ML estimates for possibly hypothetical materials (not first-principles results).

ML-r2SCAN gives Ba₃Ca₃Ga₆Rh₂Au₄ [No. 164] an interband ε2 (1.5 eV) of 18.1. ML-r2SCAN gives Hf₃Mg₉InGa₆Pt₃ [No. 5] a lowest plasma frequency of 2.26 eV. ML-r2SCAN+rVV10 predicts that CuTiSn₂Se₅ [No. 36] has a reflectance (450 nm) of 38.6 %. ML-HSE06 gives LaZnSc₂AlAs₄O [No. 160] a net moment of 0.000 μB/atom. ML-r2SCAN predicts that CaLaAl₄CuNi₃ [No. 115] has an elastic constant (C66) of 29.5 GPa. ML-r2SCAN gives Er₂MnC₄ [No. 72] an elastic constant (C11) of 270 GPa. ML-GW (G0W0@r2SCAN) predicts that Mg₃TiNi₃O₈ [No. 12] has an estimated least direct gap of 3.78 eV. ML-r2SCAN+rVV10 and r2SCAN predicts that Ca₂CdTe₃ [No. 164] has a highest polar longitudinal frequency of 221 cm-1. ML-r2SCAN shifted to the HSE06 gap gives LiAcTh₂P₄ [No. 63] an onset of direct absorption at 10 per μm of 1.79 eV. ML-r2SCANh, of the electrons alone, at long wavelengths gives TiGa₆Si₃O₁₇ [No. 115] a birefringence of 0.040. ML-r2SCAN gives Er5Sc14Cu7Sb9 [Imma] a sunlight absorbed by an opaque piece of 52.9 %. ML-r2SCAN gives BaAs₂Nb₂O₉ [No. 139] a formation energy with spin-orbit coupling of -2.35 eV/atom.